Estimated by a model fitted to DFT

With ML-estimated r2SCAN+rVV10, we obtain for Pnma Cr₃C (010)/Pm-3m scandium trialuminide (111) a W_sep of 4.4 J m-2.

With ML-estimated r2SCAN+rVV10, we obtain for strontium molybdate (001) (scheelite structure) covered by platinum (001) (remark: this method failed a lab check: a work of adhesion's change between two substrates) a W_sep of 0.8 J m-2.

Calculations on Pm-3m MgAu(110) on P63/mmc Mg(10-10) with ML-estimated r2SCAN+rVV10 yield a W_sep of 1.7 J m-2.

Calculations on Im-3m potassium (110)/Pmmn Cu₃Al (100) with ML-estimated r2SCAN+rVV10 yield a W_sep of 1.1 J m-2.

Calculations on Fm-3m PmPo (100)/Fd-3m YIr₂ (111) with ML-estimated r2SCAN+rVV10 yield a W_sep of 2.2 J m-2.

Calculations on P6₃/mmc osmium (0001)/Fm-3m potassium hexachloropalladate(IV) (100) with ML-estimated r2SCAN+rVV10 (remark: this method failed a lab check: work of separation) yield a W_sep of 0.5 J m-2.

With ML-estimated r2SCAN+rVV10, we obtain for C2/m Ni3Sn4(100) on Ibam Na3AgO2(110) (remark: this method failed a lab check: work of separation) a W_sep of 1.2 J m-2.

Calculations on Fm-3m nickel (110)/Pm-3n V₃Sb (111) with ML-estimated r2SCAN+rVV10 yield a W_sep of 4.9 J m-2.

With ML-estimated r2SCAN+rVV10, we obtain for I4/mmm titanium trialuminide (001)/C2/m Hf₂Te (001) a W_sep of 2.1 J m-2.

With ML-estimated r2SCAN+rVV10, we obtain for P2₁/m tantalum trisulfide (10-1)/Pm-3m FeCo (110) a W_sep of 1.7 J m-2.

With ML-estimated r2SCAN+rVV10, we obtain for P6₃/mmc AuSn (10-11)/Fm-3m actinium (111) a W_sep of 2.5 J m-2.

With ML-estimated r2SCAN+rVV10, we obtain for R-3m HgIn (11-20)/I-42d CuPN₂ (100) (remark: this method failed a lab check: work of separation) a W_sep of 1.9 J m-2.

Calculations on P63/mmc La(0001) on P63/mmc Li3As(10-10) with ML-estimated r2SCAN+rVV10 (remark: this method failed a lab check: work of separation) yield a W_sep of 0.9 J m-2.

Calculations on P4/mmm BaNb₄O₆ (100)/Pnma strontium stannate (010) with ML-estimated r2SCAN+rVV10 (remark: this method failed a lab check: work of separation) yield a W_sep of 2.7 J m-2.

With ML-estimated r2SCAN+rVV10, we obtain for Pm-3m cesium lead fluoride (110)/I4/mmm Na₂HgO₂ (001) a W_sep of 0.3 J m-2.

With ML-estimated r2SCAN+rVV10, we obtain for P6₃/mmc zirconium (0001)/I-42d copper indium diselenide (101) (remark: this method failed a lab check: work of separation) a W_sep of 2.9 J m-2.

With ML-estimated r2SCAN+rVV10, we obtain for Fm-3m TbTe(100) on P63/mmc TaS2(0001) a W_sep of 1.3 J m-2.

With ML-estimated r2SCAN+rVV10, we obtain for Sc-terminated scandium diboride (0001) (aluminium diboride structure) covered by thallium (0001) (remark: this method has passed no lab check, and failed one on pairs that react) a W_sep of 1.8 J m-2.

Calculations on Fm-3m ytterbium (100)/P4₂/n Zr₃Ge (100) with ML-estimated r2SCAN+rVV10 yield a W_sep of 2 J m-2.

With ML-estimated r2SCAN+rVV10, we obtain for Pmmn copper germanide (100)/Immm Na₂PtO₂ (001) (remark: this method failed a lab check: work of separation) a W_sep of 0.7 J m-2.

With ML-estimated r2SCAN+rVV10, we obtain for I4/mmm VNi3(101) on P63/mcm Zr5Si3(10-11) a W_sep of 4.6 J m-2.

With ML-estimated r2SCAN+rVV10, we obtain for Fm-3m nickel (100)/I4/mcm copper dialuminide (101) a W_sep of 4.3 J m-2.

Calculations on pentatungsten trisilicide (101) (W5Si3 structure) covered by Al₃Sc (111) with ML-estimated r2SCAN+rVV10 (remark: this method has passed no lab check, and failed one on pairs that react) yield a W_sep of 3.4 J m-2.

Calculations on Pm-3m TiIr₃ (110)/Fm-3m silver (110) with ML-estimated r2SCAN+rVV10 yield a W_sep of 2.9 J m-2.